Surrogate-model predictions

baddeleyite-type hafnium(IV) oxide, beryllium-on-hafnium substitution paired with a magnesium-on-hafnium substitution / surrogate hybrid DFT (HSE06) (remark: shallow levels aren't counted) / transition level above valence band (-1/-2) 1.59 eV
diamond cubic elemental silicon, calcium at a substitutional site paired with the chromium interstitial / ML-hybrid DFT (HSE06) (remark: shallow levels aren't counted) / transition level above valence band (+1/0) 0.5 eV
4H-carborundum, fluorine-on-carbon substitution paired with a magnesium-on-carbon substitution / ML-predicted hybrid DFT (HSE06) (remark: shallow levels aren't counted) / transition level above valence band (0/-1) 1.91 eV
wurtzite aluminium nitride [No. 186], barium-on-aluminum substitution paired with a tellurium-on-nitrogen substitution / surrogate hybrid DFT (HSE06) (remark: shallow levels aren't counted) / transition level above valence band (+3/+2) 0.56 eV
monoclinic ordered Hf$_{0.5}$Zr$_{0.5}$O$_2$ [No. 7], yttrium-on-zirconium substitution paired with the iron interstitial, an ordered alloy / surrogate hybrid DFT (HSE06) (remark: shallow levels aren't counted) / transition level above valence band (+1/0) 2.71 eV